crystal; space group; functional; absorption of a small sphere in water (400 to 700 nm) [μm²/μm³]
In2Y; Cmcm; ML-r2SCAN meta-GGA; 14
PtCaNi4; P4/mmm; ML-r2SCAN meta-GGA; 18
V3TiTe4S3; P21/m; ML-r2SCAN meta-GGA; 14
MnAgRh2; P4/mmm; ML-r2SCAN meta-GGA; 14